Surrogate-model predictions

formula, space group, system, functional, result
zinc-blende SiGe, F-43m, "first-neighbour pair formed by a single Be interstitial and the Sb-on-Si substitution, an ordered alloy", surrogate HSE06, charge-conserving binding energy for Sb_Si(+1) + Be_i(0) → Sb_Si–Be_i(+1) 0.22 eV
diamond cubic Si, -, B atom occupying a Si site next to Pd in place of one Si atom, ML-HSE06, "complex binding energy, B_Si(-1) + Pd_Si(+2) → B_Si–Pd_Si(+1) 0.71 eV"
4H-SiC, -, In on Si's site next to Sc on Si's site, surrogate HSE06, binding energy (positive if they attract) (between neutral defects) 0.17 eV
rutile SnO2, -, Be_Sn substitution next to N at an O site, estimated HSE06, pair binding energy for a Fermi level at the conduction band's bottom -0.23 eV
wurtzite AlN, P63mc, Mn on Al's site next to Si on Al's site, ML-predicted HSE06, reaction energy gain for Mn_Al(+1) + Si_Al(+1) → Mn_Al–Si_Al(+2) -0.41 eV
α-quartz SiO2, -, complex of Hf in place of one Si atom and a Te atom occupying an O site, estimated HSE06, reaction energy gain for Hf_Si(0) + Te_O(+2) + 2 h⁺ → Hf_Si–Te_O(+4) 2.74 eV
rock-salt MgO, -, Sn-on-Mg substitution in the first coordination shell of F at a site normally held by O, ML-HSE06, energy released by the reaction F_O(+1) + Sn_Mg(-1) + e⁻ → F_O–Sn_Mg(-1) 1.53 eV
bulk 2H-WSe2, -, interstitial Mn beside Be substituting for W, ML-estimated HSE06, defect-pair binding energy for Be_W(-3) + Mn_i(+1) → Be_W–Mn_i(-2) 3.02 eV
monoclinic HfO2, -, Li_Hf-Li_i pair, ML-predicted HSE06, binding energy of the complex formed via Li_Hf(0) + Li_i(+1) → Li_Hf–Li_i(+1) 0.87 eV
orthorhombic Si2N2O, -, Nb on Si's site next to a vacancy of N, surrogate HSE06, binding energy (attraction positive) for Nb_Si(+1) + v_N(+1) → Nb_Si–v_N(+2) 0.22 eV
wurtzite ZnO, P63mc, complex of Ag occupying one Zn site and a single Sc atom replacing Zn at nearest-neighbour separation, surrogate HSE06, binding energy (positive if they attract) (Ag_Zn(0) + Sc_Zn(+1) → Ag_Zn–Sc_Zn(+1)) 0.16 eV
zinc-blende InP, -, Ga occupying one P site directly beside S at a site normally held by P, ML-estimated HSE06, binding energy for Ga_P(-2) + S_P(+1) → Ga_P–S_P(-1) 0.55 eV
InGaZnO4, P2/m, "Ga_Zn substitutional defect paired with the H interstitial at nearest-neighbour distance, an ordered alloy", ML-HSE06, charge-neutral pair binding energy -0.49 eV
β-Ga2O3, -, single N interstitial in the first coordination shell of the Cl interstitial, ML-estimated HSE06, pair binding energy for a Fermi level at the conduction band's bottom 0.37 eV
zinc-blende GaSb, -, one Be atom in place of a host Ga atom as a nearest neighbour of the Ta-on-Ga substitution, ML-estimated HSE06, neutral-state association energy 0.03 eV
wurtzite GaN, -, Ti on Ga's site next to interstitial Na, estimated HSE06, binding energy (positive if they attract) (Ti_Ga(0) + Na_i(+1) → Ti_Ga–Na_i(+1)) 0.17 eV
β-Si3N4, -, substitutional Sn on the Si sublattice paired with a N vacancy, ML-HSE06, binding energy for Sn_Si(0) + v_N(+3) → Sn_Si–v_N(+3) 0.86 eV
zinc-blende CdTe, F-43m, first-neighbour pair formed by one Ba atom in place of a host Cd atom and the Sn_Cd substitutional defect, ML-predicted HSE06, charge-conserving binding energy for Ba_Cd(0) + Sn_Cd(+2) → Ba_Cd–Sn_Cd(+2) 0.11 eV
θ-Al2O3, -, nearest-neighbour configuration of Sr occupying one Al site and substitutional Hf on the Al site, ML-predicted HSE06, association energy for Hf_Al(0) + Sr_Al(-1) → Hf_Al–Sr_Al(-1) 0.29 eV
bixbyite In2O3, -, Cu_i defect next to Ga substituting for In, ML-estimated HSE06, binding energy for E_F pinned at the host's own trapped hole's level 0.45 eV
HfZrO4, Pc, "nearest-neighbor pair of Y substituting for Zr and B on the Hf site, an ordered alloy", estimated HSE06, binding energy (positive if they attract) (B_Hf(+1) + Y_Zr(0) → B_Hf–Y_Zr(+1)) 1.36 eV
cubic GaP, -, 1NN complex of Si on the P sublattice with La at a site normally held by Ga, estimated HSE06, charge-neutral pair binding energy 0.17 eV
alpha-Ge, -, Si_Ge-Cu_i complex, ML-estimated HSE06, binding energy for all-neutral constituents 0.04 eV
rhombohedral LaAlO3, -, complex of one Y atom in place of a host Al atom and In on the La sublattice at nearest-neighbour separation, ML-predicted HSE06, pair binding energy at total charge +1 0.51 eV
cubic Y2O3, Ia-3, complex of the Mn-on-Y substitution and a single O interstitial at nearest-neighbour separation, estimated HSE06, binding energy (positive if they attract) (Mn_Y(0) + O_i(0) → Mn_Y–O_i(0)) 0.76 eV
rutile TiO2, P42/mnm, "extra, interstitial Li atom beside interstitial Fe", estimated HSE06, binding energy of the pair in charge state +2 0.04 eV
C, Fd-3m, Ni_i defect directly beside an interstitial C atom, surrogate HSE06, binding energy of the complex formed via C_i(0) + Ni_i(0) → C_i–Ni_i(0) 3.05 eV
tetragonal SrTiO3, -, F_O-Mo_Ti complex, surrogate HSE06, binding energy of the +3 complex -0.22 eV
BN, F-43m, nearest-neighbor pair of a Na_i interstitial and Nb at a B site, ML-HSE06, binding energy (positive if they attract) (Nb_B(+1) + Na_i(+1) → Nb_B–Na_i(+2)) -0.09 eV
zinc-blende ZnTe, -, Cl in place of one Te atom paired with substitutional Si on the Te sublattice, ML-predicted HSE06, binding energy evaluated at mid-gap 0.74 eV
HfSiO4, I41/amd, complex of one C atom in place of a host Hf atom and Re on the Si sublattice at nearest-neighbour separation, ML-estimated HSE06, pair binding energy (C_Hf(-2) + Re_Si(-1) → C_Hf–Re_Si(-3)) 2.35 eV
monoclinic ZrO2, -, single Ge atom replacing Zr and Se substituting for O on neighbouring sites, ML-estimated HSE06, binding energy when E_F lies at mid-gap 1.26 eV